Values estimated by a neural network for materials that may not exist (not simulated directly)

Calculations on amorphous SiO2/HfO2 with an oxide layer of 75% Ca and 25% Ge with ML-r2SCAN (remark: a learned potential made the glass; this method failed a lab check; the HfO2 is largely crystalline) yield a shift in threshold voltage of -0.689 V.
With ML-r2SCAN, we obtain for Pd7CoSe8 in P-4, no. 81 an estimated band gap of 0.00 eV.
With ML-r2SCAN, we obtain for (Ga,Tm)O_x-inserted amorphous SiO2/HfO2 at a cation dose of 10.9×10¹⁴ cm⁻² (50% Ga, 50% Tm) (remark: a learned potential made the glass; this method failed a lab check; the HfO2 is largely crystalline) a shift in threshold voltage of -0.078 V.
Calculations on a-(SiO2)0.46(SnO2)0.28(HfO2)0.2(GeO2)0.06 with ML-r2SCAN+rVV10 (remark: a learned potential made the glass) yield a formation energy of -2.63 eV/atom.
Calculations on bilayer Bi2SeTe2 with ML-r2SCAN+rVV10 (remark: this method failed a lab check) yield a reversible work of separation per unit interface area of 0.296 J/m^2.
Calculations on RhGa2ScO6 in P21/m, no. 11 with ML-r2SCAN yield a B_0 of 184 GPa.
Calculations on BaLaInO4 in Ibam with ML-r2SCAN yield a rigidity modulus of 43.9 GPa.
With ML-r2SCAN+rVV10, we obtain for a-Si0.71Mg0.29O0.481N0.819 (remark: a learned potential made the glass) a volumetric mass density of 2.90 g cm⁻³.